Estimates, from a fitted model

Columns: ML-estimated average volume per atom [Å³ per atom]; ML-estimated enthalpy of formation [eV/atom]; ML-estimated shear modulus [GPa]; ML-estimated modulus of compression [GPa]; ML-estimated Debye θ [K]
Rb3Ag6SbS7 25.0 -0.57 10.7 28.8 163
Ag6SiO4(SeO4) 13.97 -0.90 22.4 87 254
CuAs2H10O10 9.48 -1.12 16.3 30.2 373
Ca3BP0.15N2.85 15.26 -1.20 32.0 81 427
MgB2F8 12.09 -3.32 18.8 20.3 366
SrZn2P2H4O10 10.19 -2.11 36.2 67 442
SrTi0.06Pd1.94 20.0 -0.64 34.3 92 227
Fe2TiO4F2 11.52 -2.49 61 123 522
Ag2HfF2(SeO3)2 14.08 -1.68 21.5 47.6 241
BaBH14C6O2F4 9.79 -0.92 7.4 15.0 285
C8H7ClS2Ru 12.56 -0.01 6.2 10.8 232
H7As2B7SC2Rh 11.24 -0.17 24.2 37.2 390
NaPb(SO3)(OH) 13.70 -1.46 16.2 33.0 254
NbNi3B2 9.94 -0.45 119 248 538
Ca2H6Ru 10.43 -0.62 45.3 61 506
ZnH4C3S4O2 15.09 -0.38 7.1 11.3 238
Li5Zn3O3 (P-62m) 10.93 -1.50 45.1 66 522
NaGdH2Se2O9 12.98 -1.63 22.1 50 321
CaTiWO6 12.38 -2.91 58 115 449
HfFe3Ge2O9 11.50 -2.13 58 148 452
Co0.63Mn0.37Fe2O4 (Fd-3m) 10.64 -1.69 60 175 522
NaTa5O13 12.30 -3.04 54 185 362
B2Ir3Dy (P6/mmm) 13.22 -0.65 132 270 393
BaC2Se2O6F6 14.93 -1.82 10.2 17.9 212
Al2Si2N3F5 11.92 -2.70 66 104 665
Ba3Mo2FeO9 13.48 -2.62 61 140 391
HfCu2SnC6Se5N6 22.7 0.09 8.4 16.1 174
Ca2Sc22O33 11.67 -3.87 87 182 674
H8GeNCl2Br3 16.80 -0.59 4.88 10.4 165
RbY2Ti2Se2O5 17.56 -2.96 39.4 72 318
Sm3InFeS7 21.8 -1.72 28.5 65 268
TlCuPS3 22.1 -0.40 14.8 33.8 202